Rough figures, taken from calculations and perturbed at random

Calculations on Y in place of one Hf atom beside a F atom occupying an O site in monoclinic HfO2 with approximate HSE06 yield a binding energy (positive if they attract) (F_O(+1) + Y_Hf(-1) → F_O–Y_Hf(0)) of 0.58 eV.